Estimated by a model fitted to DFT

| Formula | Space group | System | Functional | Remark | Result |
|---|---|---|---|---|---|
| hexagonal GaN | - | nearest-neighbour configuration of a single Mn interstitial and P occupying one Ga site | ML-HSE06 | shallow levels aren't counted | transition level above valence band (+2/+1) 2.22 eV |
| hafnon, HfSiO4 | - | B on the Si sublattice paired with a single Ag atom replacing Si at nearest-neighbour distance | ML-estimated HSE06 | shallow levels aren't counted | energy of the -1/-2 transition above the valence band top 1.87 eV |
| bulk hexagonal BN | - | In on B's site next to Sc on B's site | ML-HSE06 | shallow levels aren't counted | -1/-2 level relative to the VBM 5.02 eV |
| alpha-quartz GeO2 | - | V_O-Li_i pair | estimated HSE06 | shallow levels aren't counted | E(+1/-1) − E_VBM 4.75 eV |
| 2H-WSe2 | - | nearest-neighbour configuration of the K_W substitutional defect and Lu substituting for W | ML-predicted HSE06 | shallow levels aren't counted | -2/-3 ionization level above the VBM 1.1 eV |
| α-quartz SiO2 | - | nearest-neighbor pair of an extra, interstitial Si atom and a vacancy on the O site | surrogate HSE06 | shallow levels aren't counted | 0/-1 ionization level above the VBM 6.56 eV |
| β-Si3N4 | P63/m | N monovacancy as a nearest neighbour of substitutional S on the N site | surrogate HSE06 | shallow levels aren't counted | position of the -2/-3 level above the VBM 5.51 eV |
| sapphire (Al2O3) | - | complex of substitutional W on the Al site and one La atom in place of a host Al atom at nearest-neighbour separation | ML-predicted HSE06 | shallow levels aren't counted | 0/-1 level relative to the VBM 6.43 eV |